Q: What does ML-HSE06 + SOC give for In0.1875Al0.125Ga0.6875As/In0.125Al0.375Ga0.5As0.4375P0.5625 on Si0.71875Ge0.28125(001) (remark: this method failed a lab check)?
A: The hole barrier from the first layer into the second is 0.50 eV.